According to ML-r²SCAN, the gadolinium–lead anti-site defect pair in Pb2Gd2O7 pyrochlore (charge: 0) has an antisite pair formation energy (nearby sites) of 1.90 eV.

At the ML-r²SCAN level, Al and Sr on each other's sites in Sr7Hf3Al7Zn (space group R-3m) (charge: 0) shows an antisite pair formation energy (nearby sites) of 1.70 eV.

According to ML-r²SCAN, the rhodium–strontium anti-site defect pair in distrontium rhodate (Sr2RhO4) (space group No. 142) (charge: 0) has an antisite pair formation energy (nearby sites) of 4.68 eV.

According to ML-r2SCAN+rVV10, the sodium–cerium anti-site defect pair in InCe2Na3S6 (space group No. 225) (charge: 0) has an antisite pair formation energy (nearby sites) of 0.96 eV.

According to ML-r²SCAN, the uranium–copper anti-site defect pair in UCuCa2S5 (space group No. 36) (charge: 0) has an antisite pair formation energy (nearby sites) of 2.21 eV.

According to ML-r²SCAN, the calcium–nitrogen anti-site defect pair in CaTi5N4 (space group No. 166) (charge: 0) has an antisite pair formation energy (nearby sites) of 7.30 eV.

According to ML-r2SCAN+U, the zinc–bromine anti-site defect pair in Zn3Br4O6F6 (space group No. 217) (charge: 0) has an antisite pair formation energy (nearby sites) of 1.92 eV.

At the ML-r²SCAN level, the dysprosium–samarium anti-site defect pair in Ho4DySm3 (space group No. 31) (charge: 0) shows an antisite pair formation energy (nearby sites) of -0.07 eV.

At the ML-r²SCAN level, the ruthenium–platinum anti-site defect pair in PtRu7Ge16 (space group No. 225) (charge: 0) shows an antisite pair formation energy (nearby sites) of 0.04 eV.

At the ML-r²SCAN level, the niobium–titanium anti-site defect pair in NbTi2B6 (space group No. 191) (charge: 0) shows an antisite pair formation energy (nearby sites) of 0.30 eV.

According to ML-r²SCAN, the copper–barium anti-site defect pair in Au2Cu4BaS5 (space group No. 62) (charge: 0) has an antisite pair formation energy (nearby sites) of 2.40 eV.

According to ML-r2SCAN+rVV10, the tin–sulfur anti-site defect pair in stannous sulfide (SnS) (space group No. 62) (charge: 0) has an antisite pair formation energy (nearby sites) of 3.05 eV.